Estimated by a model fitted to DFT

1. orthorhombic Ag3Sn (001) on top of tetragonal ScVO4 (110): ML-r2SCAN+rVV10 (remark: this method failed a lab check: work of separation) interfacial work of separation 0.47 J m⁻²
2. Au (001)/PtCoO2 (11−20) (delafossite structure): ML-r2SCAN+rVV10 (remark: this method has passed no lab check, and failed one on pairs that react) interfacial work of separation 1.88 J m⁻²
3. P4mm PbTiO3(100) on Fddd RuGa2(010): ML-r2SCAN+rVV10 interfacial work of separation 1.22 J m⁻²
4. cubic InAs (110) on top of tetragonal AgInSe2 (101): ML-r2SCAN+rVV10 interfacial work of separation 0.67 J m⁻²